Q: What does ML-r2SCAN+U give for Ca3NiMnO6 in R-3c, no. 167?
A: The G is 79 GPa.